Surrogate-model predictions

With ML-estimated r²SCAN+rVV10, we obtain for the hexagonal AuSn(10-10)/cubic VTc(111) interface a work per unit area to separate the interface into two free surfaces of 3.07 J/m². Calculations on the hexagonal CoSn(0001)/cubic Sc3InN(110) interface with ML-estimated r²SCAN+rVV10 yield a work per unit area to separate the interface into two free surfaces of 2.73 J/m². Calculations on Fm-3m HoAs(100) on R-3m Ca2AsI(10-14) with ML-estimated r²SCAN+rVV10 (remark: this method failed a lab check: work of separation) yield a work per unit area to separate the interface into two free surfaces of 0.64 J/m². With ML-estimated r²SCAN+rVV10, we obtain for the tetragonal Sn(101)/cubic ScAl3(111) interface a work per unit area to separate the interface into two free surfaces of 1.64 J/m².